ML-r2SCAN+rVV10 gives Ba2AgGaS4 (space group P2_1/c, monoclinic) a specific isochoric heat capacity c_v at T = 298 K of 0.32 J/g·K.
ML-r2SCAN+U gives RaAm2Mn3PtO11 (space group I-4m2, tetragonal) a specific isochoric heat capacity c_v at T = 298 K of 0.30 J/g·K.
ML-DFT-r2SCAN predicts that PrRu2P2 (space group I4/mmm, tetragonal) has a specific isochoric heat capacity c_v at T = 298 K of 0.27 J/g·K.
ML-DFT-r2SCAN gives K8Zn7MoO14 (space group P21/m) a specific isochoric heat capacity c_v at T = 298 K of 0.58 J/g·K.